Machine-learning estimates, not calculations

ML-hybrid DFT (HSE06) run on bixbyite Y2O3 in Ia-3, No. 206, diffusion of interstitial Cl, q=-1 finished: migration barrier = 1.54 eV
ML-estimated hybrid DFT (HSE06) run on 4H-SiC in P63mc, No. 186, diffusion of interstitial Ta, q=+3 finished: migration barrier = 2.18 eV